amorphous Nb<sub>2</sub>O<sub>5</sub>–Al<sub>2</sub>O<sub>3</sub>–La<sub>2</sub>O<sub>3</sub> (53 mol% Nb<sub>2</sub>O<sub>5</sub>, 33 mol% Al<sub>2</sub>O<sub>3</sub>, 14 mol% La<sub>2</sub>O<sub>3</sub>) by ML-r2SCAN with HSE06's shift (remark: a learned potential made the glass; this method failed a lab check) -> estimated Tauc gap 4.42 eV
amorphous Si<sub>0.65</sub>Sr<sub>0.2</sub>B<sub>0.15</sub>O<sub>1.25</sub>N<sub>0.31</sub> by ML-r2SCAN with HSE06's shift (remark: a learned potential made the glass; this method failed a lab check) -> estimated Tauc gap 5.62 eV
amorphous Si<sub>13</sub>Te<sub>64</sub>S<sub>23</sub> (at.%) by ML-r2SCAN with HSE06's shift (remark: a learned potential made the glass; this method failed a lab check) -> estimated Tauc gap 0.68 eV
amorphous HfO<sub>2</sub>–TiO<sub>2</sub>–La<sub>2</sub>O<sub>3</sub>–TeO<sub>2</sub> (72 mol% HfO<sub>2</sub>, 15.9 mol% TiO<sub>2</sub>, 5.8 mol% La<sub>2</sub>O<sub>3</sub>, 6.3 mol% TeO<sub>2</sub>) by ML-r2SCAN with HSE06's shift (remark: a learned potential made the glass; this method failed a lab check) -> estimated Tauc gap 4.26 eV